Output of a DFT surrogate.

At the ML-r²SCAN+rVV10 with HSE06 band edges level, ZnSe (110) contacted by InTe (110) (remark: this method failed a lab check) shows a φ_Bn of 1.03 eV.
At the ML-r2SCAN level, Sc3Sb on amorphous SiO2 (remark: a learned potential made the glass; this method failed a lab check) shows an effective gate work function φ_m,eff of 3.42 eV.
According to ML-r²SCAN+rVV10, the HfN (100)/Ca4P2O (001) interface (remark: this method failed a lab check) has a work of separation W_sep of 0.95 J/m2.
According to an ML model of a learned potential, amorphous silicon tantalum oxynitride (Ta/(Si+Ta) = 0.14, N/(N+O) = 0.2) has a mass density of 3.18 g/cm3.
At the ML-r²SCAN+U level, triclinic Sn3Mn9Ca16O28 [P1, No. 1] shows a heat of formation of -2.60 eV per atom.
At the ML-r2SCAN level, the (331) facet of cubic Pt2TiHf3N [Fd-3m, No. 227] shows an E_surf of 2.41 J/m2.
At the ML-r²SCAN+rVV10 level, SrMnSnS4 [Fdd2] shows an effective mass of a hole (m*_h) of 8.3 m₀.
At the ML-r2SCAN level, orthorhombic Zr3GeC [Cmcm, No. 63] shows a ρ(300 K) of 32.2 micro-ohm cm.
According to ML-r2SCAN, a-Y2O3-B2O3 (molar ratio 50:50) (remark: a learned potential made the glass) has a low-frequency dielectric constant of 11.6.
At the ML-r2SCAN level, hexagonal C6H5NO5S [P63/m, No. 176] shows an ε_inf of 2.75.
According to ML-r2SCAN, the (001) facet of tetragonal Ba4Sb2O [I4/mmm, No. 139] has a VBM depth below vacuum of 3.09 eV.
At the ML-r2SCAN level, ThTa2VClO9 [Pmmm] shows an effective mass of a hole (m*_h) of 2.37 m₀.
At the ML-DD-RSH-CAM level, F incorporated on the O sublattice in rhombohedral Sr2OCN2 [R-3m, No. 166] (remark: further charges may be stable) shows an ε(-1/0) − E_v of 6.10 eV.
At the ML-r2SCAN level, a-SiO2 with a crystalline Ru overlayer (remark: a learned potential made the glass; this method failed a lab check) shows an effective gate work function φ_m,eff of 4.59 eV.
According to ML-RPBE, the (112) facet of tetragonal Ni4Zn3Mn2Te8Se4 [P4/nmm, No. 129] has a ΔE_O (RPBE) of 1.23 eV.
At the ML-r²SCAN+U level, triclinic AlMnBO5 [P-1, No. 2] shows an elastic shear modulus of 149 GPa.